Estimated by a model fitted to DFT

formula	space group	system	method	result
monoclinic HfO2	P21/c	N on O's site next to interstitial N	estimated HSE06	association energy (energy cost of separating the pair) for N_O^0 + N_i^+2 -> (N_O–N_i)^+2 2.49 eV
4H-silicon carbide	-	pair made of a Si-on-C antisite and K in an interstitial position	surrogate HSE06	association energy (energy cost of separating the pair) for Si_C^+1 + K_i^+1 -> (Si_C–K_i)^+2 -0.03 eV
α-alumina	-	pair made of H in an interstitial position and Li in an interstitial position	estimated HSE06	association energy (energy cost of separating the pair) for n-type limit, EF = Ec 0.26 eV